Predictions of a model fitted to DFT for known or invented materials:

Crystal & Space group & Method & ω$_p$,min [eV] \\
\hline
Al$_{12}$Zn$_7$Ag & R$\bar{3}$ & ML-r2SCAN meta-GGA & 6.7 \\
SnTiScC & P6$_3$mc & ML-r2SCAN meta-GGA & 1.4 \\
Hf5Ti2InCuRu2 & I4mm & ML-r2SCAN meta-GGA & 1.9 \\
In$_3$PtPd$_{12}$ & P4/mmm & ML-r2SCAN meta-GGA & 2.9 \\
Mg$_3$Ni$_4$Te$_6$Pd$_2$Se$_{12}$ & R$\bar{3}$ & ML-r2SCAN+rVV10 & 1.5 \\
AlMoHf$_6$ & I4/mmm & ML-r2SCAN meta-GGA & 2.4 \\
Pt3AlB & C2/m & ML-r2SCAN meta-GGA & 4.1 \\
Ti$_{19}$Se$_2$N$_{13}$F & P6$_3$/m & ML-r2SCAN meta-GGA & 2.1 \\
CuFe$_2$P & P2$_1$/m & ML-r2SCAN meta-GGA & 2.4 \\
NiInSn$_2$ & Pnma & ML-r2SCAN meta-GGA & 3.9 \\
Ga$_3$Fe$_6$Y$_2$ & P$\bar{6}$2m & ML-r2SCAN meta-GGA & 2.2 \\
FePt2Rh2 & C2/m & ML-r2SCAN meta-GGA & 3.3 \\
Zn$_4$Pd$_2$La & I4/mmm & ML-r2SCAN meta-GGA & 4.1 \\
AlAu$_3$Mg$_4$Ba$_2$ & P$\bar{4}$m2 & ML-r2SCAN meta-GGA & 2.6 \\
Ga2Ge6Mo3W9 & P-3m1 & ML-r2SCAN meta-GGA & 2.3 \\
Ti$_4$GeFe$_7$ & Cm & ML-r2SCAN meta-GGA & 2.2 \\
MoLa$_2$N$_3$ & Cmce & ML-r2SCAN meta-GGA & 1.6 \\
ZnCu$_4$Ca$_5$ & P$\bar{6}$2m & ML-r2SCAN meta-GGA & 3.6 \\
Sn$_2$Bi$_2$Y & Cmcm & ML-r2SCAN meta-GGA & 3.5 \\
GaZn$_3$Au$_4$La$_2$ & P$\bar{4}$m2 & ML-r2SCAN meta-GGA & 3.0 \\
AlGa$_4$BeIr$_6$ & P4mm & ML-r2SCAN meta-GGA & 4.6 \\
Rh$_4$PdTaLa$_6$ & P$\bar{4}$m2 & ML-r2SCAN meta-GGA & 2.4 \\
Au$_3$In$_2$Hf$_3$Y$_6$Ba$_2$ & P4/mmm & ML-r2SCAN meta-GGA & 0.9 \\
Al$_8$Au$_4$YSi & P4mm & ML-r2SCAN meta-GGA & 2.9 \\
Zr$_8$GeSi$_7$ & Cm & ML-r2SCAN meta-GGA & 2.5 \\
NbFeRhPt & I4/mcm & ML-r2SCAN meta-GGA & 4.6 \\
Al$_3$GaPd$_4$ & R$\bar{3}$m & ML-r2SCAN meta-GGA & 7.6 \\
Sc$_3$Sb$_2$ & Pnma & ML-r2SCAN meta-GGA & 1.3 \\
In$_5$PdY$_2$ & Cmcm & ML-r2SCAN meta-GGA & 2.6 \\
In$_4$Ti$_2$Ho & C2/m & ML-r2SCAN meta-GGA & 1.8 \\
Mo$_4$Nb$_5$Si & P4/mmm & ML-r2SCAN meta-GGA & 3.4 \\
Ni$_2$CuTe$_3$ & Fdd2 & ML-r2SCAN meta-GGA & 2.7 \\